Output of a DFT surrogate for real and hypothetical materials

Calculations on monoclinic BaMgVO₄Br [C2/c] with ML-r²SCAN + spin-orbit coupling yield a spin-splitting energy ΔE (VB) of 0.00 meV.
With ML-r²SCAN shifted to the HSE06 gap + spin-orbit coupling, we obtain for hexagonal Y₉Mg₂CdIn₃Te₂₁ [P6₃] an ordinary-ray index of refraction at a wavelength of 589 nm of 3.66.
Calculations on hexagonal scandium lead sulfide (Sc₂PbS) [P6₃/mmc] with ML-DFT-r2SCAN yield a bulk modulus of 78 GPa.
With ML-DFT-r2SCAN, we obtain for tetragonal barium tin zinc fluoride (BaSnZn₂F₈) [I-4] (at 300 K) an isochoric heat capacity per unit volume of 2.42 MJ/(m³ K).